Estimated by a model fitted to DFT

[ML-r2SCAN+rVV10] VIr3(110)/KLaO2(0001) junction (remark: this method failed a lab check: work of separation): ideal work of separation = 0.58 J/m²
[ML-r2SCAN+rVV10] RuO2(110)/ZrPtGe(101) junction: ideal work of separation = 3.49 J/m²
[ML-r2SCAN+rVV10] δ-MoN-type MoN(0001)/Nb(110) interface (remark: this method has passed no lab check, and failed one on pairs that react): ideal work of separation = 4.98 J/m²
[ML-r2SCAN+rVV10] I4/mcm CuAl2(101) on P-3m1 MgI2(01-11) (remark: this method failed a lab check: work of separation): ideal work of separation = 0.35 J/m²
[ML-r2SCAN+rVV10] Na2Te(110)/Ba2PbO4(001) junction: ideal work of separation = 0.46 J/m²
[ML-r2SCAN+rVV10] SrTl(110)/Co2Si(001) junction: ideal work of separation = 2.16 J/m²
[ML-r2SCAN+rVV10] HoTl(111)/LaRh2(111) junction: ideal work of separation = 3.1 J/m²
[ML-r2SCAN+rVV10] MoC(11-20)/Ta3N5(001) junction (remark: this method failed a lab check: work of separation): ideal work of separation = 3.42 J/m²
[ML-r2SCAN+rVV10] ErSb(100)/Cu2GeS3(010) junction (remark: this method failed a lab check: work of separation): ideal work of separation = 0.91 J/m²
[ML-r2SCAN+rVV10] Im-3m W(100) on P212121 Ag2SiO3(001) (remark: this method failed a lab check: work of separation): ideal work of separation = 3.3 J/m²
[ML-r2SCAN+rVV10] TiO(20-1)/MoSe2(0001) junction (remark: this method failed a lab check: work of separation): ideal work of separation = 0.98 J/m²
[ML-r2SCAN+rVV10] HoMg(110)/BaZrO3(110) junction (remark: this method failed a lab check: work of separation): ideal work of separation = 1.71 J/m²